Predictions of a model fitted to DFT for real and hypothetical materials.

amorphous Si–As–Se–S (10 at.% Si, 57 at.% As, 15 at.% Se and 18 at.% S) / ML-r2SCAN+D3 (remark: a learned potential made the glass) / E_form -0.08 eV per atom
amorphous Te30As25Se45 / ML-r2SCAN+D3 (remark: a learned potential made the glass) / E_form 0.04 eV per atom
amorphous Ge–Si–Te–Se (12 at.% Ge, 10 at.% Si, 57 at.% Te and 21 at.% Se) / ML-r2SCAN+D3 (remark: a learned potential made the glass) / E_form -0.03 eV per atom
amorphous Si-Ta-Sc-Ti-O-N (cation ratio Si:Ta:Sc:Ti = 49:39:7:5, N/(N+O) = 0.31) / ML-r²SCAN (remark: a learned potential made the glass) / E_form -2.31 eV per atom
amorphous Si–As–Te–Se (16 at.% Si, 22 at.% As, 11 at.% Te and 51 at.% Se) / ML-r2SCAN+D3 (remark: a learned potential made the glass) / E_form -0.17 eV per atom
amorphous Sb31Ge29Se40 / ML-r2SCAN+D3 (remark: a learned potential made the glass) / E_form -0.06 eV per atom
amorphous Ga–Ge–Te (13 at.% Ga, 39 at.% Ge and 48 at.% Te) / ML-r2SCAN+D3 (remark: a learned potential made the glass) / E_form -0.02 eV per atom
amorphous Ga15Si7Ge9Te69 / ML-r2SCAN+D3 (remark: a learned potential made the glass) / E_form -0.06 eV per atom
amorphous Si-Al-O-N (cation ratio Si:Al = 53:47, N/(N+O) = 0.07) / ML-r²SCAN (remark: a learned potential made the glass) / E_form -2.83 eV per atom
amorphous Si-Ta-O-N (cation ratio Si:Ta = 68:32, N/(N+O) = 0.28) / ML-r²SCAN (remark: a learned potential made the glass) / E_form -2.29 eV per atom
amorphous Ge–Si–Se–S (37 at.% Ge, 25 at.% Si, 11 at.% Se and 27 at.% S) / ML-r2SCAN+D3 (remark: a learned potential made the glass) / E_form -0.15 eV per atom
amorphous Sr₀.₅₉Al₀.₂₇Si₀.₁₄Ox / ML-r²SCAN (remark: a learned potential made the glass) / E_form -3.16 eV per atom
amorphous Ge–Sb–Se (5 at.% Ge, 54 at.% Sb and 41 at.% Se) / ML-r2SCAN+D3 (remark: a learned potential made the glass) / E_form -0.09 eV per atom
amorphous Si₀.₆Ta₀.₄Ox / ML-r²SCAN (remark: a learned potential made the glass) / E_form -2.92 eV per atom
amorphous Sb–Se (13 at.% Sb and 87 at.% Se) / ML-r2SCAN+D3 (remark: a learned potential made the glass) / E_form 0.04 eV per atom
amorphous Si80Sr20 oxynitride with 29% N / ML-r²SCAN (remark: a learned potential made the glass) / E_form -2.40 eV per atom
amorphous Si₀.₇₄Y₀.₁₉Ta₀.₀₇Ox / ML-r²SCAN (remark: a learned potential made the glass) / E_form -3.07 eV per atom
amorphous Al67Y17Si16 oxide / ML-r²SCAN (remark: a learned potential made the glass) / E_form -3.22 eV per atom
amorphous Ga17As7Se76 / ML-r2SCAN+D3 (remark: a learned potential made the glass) / E_form -0.19 eV per atom
amorphous Mg-Si-Y-O-N (cation ratio Mg:Si:Y = 50:34:16, N/(N+O) = 0.22) / ML-r²SCAN (remark: a learned potential made the glass) / E_form -2.63 eV per atom
amorphous Si-Sc-O-N (cation ratio Si:Sc = 85:15, N/(N+O) = 0.08) / ML-r²SCAN (remark: a learned potential made the glass) / E_form -2.83 eV per atom
amorphous Mg-Si-O-N (cation ratio Mg:Si = 57:43, N/(N+O) = 0.05) / ML-r²SCAN (remark: a learned potential made the glass) / E_form -2.82 eV per atom
amorphous Si73Ta16Al11 oxynitride with 18% N / ML-r²SCAN (remark: a learned potential made the glass) / E_form -2.52 eV per atom
amorphous As–Sb–Se (28 at.% As, 15 at.% Sb and 57 at.% Se) / ML-r2SCAN+D3 (remark: a learned potential made the glass) / E_form -0.07 eV per atom